Machine-learning estimates, not calculations

We ran ML-estimated r2SCAN+rVV10 on bcc W(110) grown on PtIn$_2$(110) and found that its work of separation is 3.7 J/m2.
We ran ML-estimated r2SCAN+rVV10 on ZrGe(110) grown on FePt(100) and found that its work of separation is 3.3 J/m2.
We ran ML-estimated r2SCAN+rVV10 on ScF$_3$(110) grown on Sr$_2$ZnN$_2$(001) and found that its work of separation is 0.5 J/m2.
We ran ML-estimated r2SCAN+rVV10 on Pnma GdAlO3(110) on Immm CsS(010) and found that its work of separation is 1 J/m2.
We ran ML-estimated r2SCAN+rVV10 on F-43m InAs(111)A on P-3m1 CaZn2As2(0001) and found that its work of separation is 0.7 J/m2.
When PtIn$_2$(111) grown on Cu$_3$Au(111) is calculated with ML-estimated r2SCAN+rVV10, the work of separation is 2 J/m2.
We ran ML-estimated r2SCAN+rVV10 on Ta(110) on Sr-ended SrSnO3(010) (orthorhombic perovskite structure) (remark: this method failed a lab check: a work of adhesion's change between two substrates) and found that its work of separation is 1.6 J/m2.
We ran ML-estimated r2SCAN+rVV10 on Cd(0001) deposited on LiYF$_4$(101) (scheelite structure) (remark: this method failed a lab check: a work of adhesion's change between two substrates) and found that its work of separation is 0.3 J/m2.
When Rh$_2$P(100) grown on TaB$_2$(0001) is calculated with ML-estimated r2SCAN+rVV10, the work of separation is 6.1 J/m2.
We ran ML-estimated r2SCAN+rVV10 on Tm(10$\bar{1}$0) grown on Ru(10$\bar{1}$0) and found that its work of separation is 4.6 J/m2.
When TmAu(111) grown on Bi$_2$Te$_3$(0001) is calculated with ML-estimated r2SCAN+rVV10 (remark: this method failed a lab check: work of separation), the work of separation is 1.8 J/m2.
When CaCrO$_4$(110) grown on Ba$_2$TiO$_4$(010) is calculated with ML-estimated r2SCAN+rVV10, the work of separation is 1 J/m2.